Estimated by a model fitted to DFT

According to ML-predicted r2SCAN+rVV10, cubic YSe(100)/CsCl-type LiTl(111) has a work of separation of 0.92 J/m².

According to ML-predicted r2SCAN+rVV10, TiSi2(010) (Cmcm)/tetragonal HfO2(001) (remark: this method failed a lab check: work of separation) has a work of separation of 2.31 J/m².

According to ML-predicted r2SCAN+rVV10, WC-type ZrTe(10-10)/perovskite GdGaO3(100) (remark: this method failed a lab check: work of separation) has a work of separation of 0.44 J/m².

According to ML-predicted r2SCAN+rVV10, tetragonal BaMoO4(112)/c-BN(110) has a work of separation of 1.06 J/m².

At the ML-predicted r2SCAN+rVV10 level, tetragonal Ta3B2(111)/orthorhombic Sn2S3(001) (remark: this method failed a lab check: work of separation) shows a work of separation of 2.68 J/m².

At the ML-predicted r2SCAN+rVV10 level, a Ce(001) coating on Nb-terminated Nb2AlC(0001) (remark: this method has passed no lab check, and failed one on pairs that react) shows a work of separation of 3.39 J/m².

At the ML-predicted r2SCAN+rVV10 level, fcc Rh(111)/cubic LiBr(100) (remark: this method failed a lab check: work of separation) shows a work of separation of 0.65 J/m².

At the ML-predicted r2SCAN+rVV10 level, a V(110) coating on rutile-type GeO2(110) (remark: this method failed a lab check: a work of adhesion's change between two substrates) shows a work of separation of 3.12 J/m².